Machine-learning estimates, not calculations

At the surrogate r2SCAN+rVV10 level, a film of LaNi2(100) on TiAl3(001) shows a work of separation of 3.6 J/m². At the surrogate r2SCAN+rVV10 level, a film of FeRh(110) on VIr3(100) shows a work of separation of 5.3 J/m². According to surrogate r2SCAN+rVV10, a film of HfSi(210) on Sr3GeO(010) (remark: this method failed a lab check: work of separation) has a work of separation of 1.4 J/m². According to surrogate r2SCAN+rVV10, a film of Zr2Si(001) on CaSc2O4(001) (remark: this method failed a lab check: work of separation) has a work of separation of 2 J/m². At the surrogate r2SCAN+rVV10 level, I4/mmm In(110) on R-3m SrZrN2(10-14) (remark: this method failed a lab check: work of separation) shows a work of separation of 0.9 J/m². At the surrogate r2SCAN+rVV10 level, a film of Ni3S2(10-11) on Rb2SnCl6(110) (remark: this method failed a lab check: work of separation) shows a work of separation of 0.3 J/m². According to surrogate r2SCAN+rVV10, a film of PtGe(001) on ScB2(0001) has a work of separation of 3.4 J/m². At the surrogate r2SCAN+rVV10 level, a film of YZn(100) on TbMg(100) shows a work of separation of 2.4 J/m². At the surrogate r2SCAN+rVV10 level, a film of CdO(100) on FeP2(101) shows a work of separation of 1.7 J/m². According to surrogate r2SCAN+rVV10, a film of In(001) on TiSi2(021) [Cmcm] has a work of separation of 1.4 J/m². According to surrogate r2SCAN+rVV10, a film of SnO2(110) on AgInSe2(101) has a work of separation of 1.1 J/m². According to surrogate r2SCAN+rVV10, a film of PtTe2(0001) on Zr5Si3(0001) has a work of separation of 2.1 J/m².